Estimates for ideal, clean interfaces

orthorhombic HfSi₂ (010)/cubic HfB₁₂ (100) junction
functional: ML-r²SCAN+rVV10
work of separation (WoS): 4.3 J/m²

rhombohedral Y₂C (0001)/cubic DyH₂ (111) junction
functional: ML-r²SCAN+rVV10
work of separation (WoS): 1.78 J/m²

I-42m Cu2WS4(001) on I-42d CuAlTe2(001)
functional: ML-r²SCAN+rVV10
work of separation (WoS): 0.17 J/m²

cubic Ni₃Si (110)/trigonal SiO₂ (101̄0) junction
functional: ML-r²SCAN+rVV10
remark: this method failed a lab check: work of separation
work of separation (WoS): 2.64 J/m²

hexagonal NiSb (101̄1)/cubic LiF (100) junction
functional: ML-r²SCAN+rVV10
remark: this method failed a lab check: work of separation
work of separation (WoS): 0.59 J/m²

Fm-3m K2SnCl6(110) on I-42d CuInS2(110)
functional: ML-r²SCAN+rVV10
work of separation (WoS): 0.25 J/m²

cubic Al (110)/orthorhombic BaCu₄S₃ (010) junction
functional: ML-r²SCAN+rVV10
remark: this method failed a lab check: work of separation
work of separation (WoS): 0.69 J/m²

rhombohedral Sb (0001)/cubic Rh₂P (111) junction
functional: ML-r²SCAN+rVV10
work of separation (WoS): 1.45 J/m²

tetragonal Pd₄S (110)/cubic VTc (111) junction
functional: ML-r²SCAN+rVV10
work of separation (WoS): 4.54 J/m²

Fm-3m Ag(100) on Pnma PtSi(100)
functional: ML-r²SCAN+rVV10
work of separation (WoS): 2.33 J/m²

Zn(0001) on SnO2(101) (rutile structure)
functional: ML-r²SCAN+rVV10
remark: this method failed a lab check: a work of adhesion's change between two substrates
interfacial cleavage energy: 1.35 J/m²

Pm-3m TiRe(110) on P-4m2 Ga2AsP(112) [zincblende (110)]
functional: ML-r²SCAN+rVV10
remark: this method failed a lab check: work of separation
work of separation (WoS): 3.27 J/m²

rhombohedral NaInSe₂ (101̄1)/trigonal Ac₂O₃ (011̄1) junction
functional: ML-r²SCAN+rVV10
work of separation (WoS): 1.07 J/m²

tetragonal In (001)/cubic Cu (100) junction
functional: ML-r²SCAN+rVV10
work of separation (WoS): 2.15 J/m²

cubic LiGa (110)/monoclinic CuAl (112̄) junction
functional: ML-r²SCAN+rVV10
work of separation (WoS): 2.03 J/m²

cubic LiBr (100)/rhombohedral RbHoS₂ (112̄0) junction
functional: ML-r²SCAN+rVV10
work of separation (WoS): 0.39 J/m²